Neural-network predictions for known or invented materials

Within ML-DFT-r2SCAN, FeO3Rb (Pnma) is found to have a bulk modulus of 31.0 GPa.
Ge2MoO5 (P21/c) was studied in ML-DFT-r2SCAN, where its bulk modulus equals 15.3 GPa.
In3P5S12 (Cmc21) was studied in ML-r2SCAN+rVV10, where its bulk modulus equals 23.8 GPa.
Within ML-DFT-r2SCAN, Ni9P2Y (F-43m) is found to have a bulk modulus of 192 GPa.